YHfF₇ (No. 4) was studied in ML-r2SCAN0 (remark: without LO-TO splitting), where its highest zone-center phonon frequency equals 663 cm-1.

Bi₂VF₁₂ (No. 2) was studied in ML-r2SCAN+rVV10 (remark: without LO-TO splitting), where its highest zone-center phonon frequency equals 662 cm-1.

Within ML-DFT (r2SCAN), Na₂Pd(SO₄)₂ (No. 2) (remark: without LO-TO splitting) is found to have a highest zone-center phonon frequency of 1263 cm-1.

Within ML-DFT (r2SCAN), Gd₃NbO₇ (No. 2) (remark: without LO-TO splitting) is found to have a highest zone-center phonon frequency of 828 cm-1.

KFe₂(PO₄)₂ (No. 14) was studied in ML-r2SCAN+U (remark: without LO-TO splitting), where its highest zone-center phonon frequency equals 1170 cm-1.

Within ML-hybrid DFT (HSE06), Ca₃Mg₂O₂Sb₂ (No. 166) (remark: without LO-TO splitting) is found to have a highest zone-center phonon frequency of 476 cm-1.

Sn₄SiS₄TeSe₅ (No. 81) was studied in ML-DFT (r2SCAN) (remark: without LO-TO splitting), where its highest zone-center phonon frequency equals 490 cm-1.

Within ML-DFT (r2SCAN), Fe₆SiB₂ (No. 71) (remark: without LO-TO splitting) is found to have a highest zone-center phonon frequency of 706 cm-1.

ZnCdPb₄Cl₁₂ (No. 1) was studied in ML-r2SCAN+rVV10 (remark: without LO-TO splitting), where its highest zone-center phonon frequency equals 277 cm-1.

Cs₂K₃Te₅Au₅ (No. 1) was studied in ML-r2SCAN+rVV10 (remark: without LO-TO splitting), where its highest zone-center phonon frequency equals 199 cm-1.

HgRuF₆ (No. 148) was studied in ML-DFT (r2SCAN) (remark: without LO-TO splitting), where its highest zone-center phonon frequency equals 597 cm-1.

Sr₃In₂(PO₄)₄ (No. 14) was studied in ML-DFT (r2SCAN) (remark: without LO-TO splitting), where its highest zone-center phonon frequency equals 1168 cm-1.

Cs₃Fe₂O₄ (No. 43) was studied in ML-r2SCAN+U (remark: without LO-TO splitting), where its highest zone-center phonon frequency equals 653 cm-1.

CuGaAgTe4 (I-4) was studied in ML-r2SCAN+rVV10 (remark: without LO-TO splitting), where its highest zone-center phonon frequency equals 203 cm-1.

MnNiSnRhO5 (C2/m) was studied in ML-r2SCAN+U (remark: without LO-TO splitting), where its highest zone-center phonon frequency equals 643 cm-1.

Ti3SeCl7 (P3) was studied in ML-r2SCAN+U (remark: without LO-TO splitting), where its highest zone-center phonon frequency equals 364 cm-1.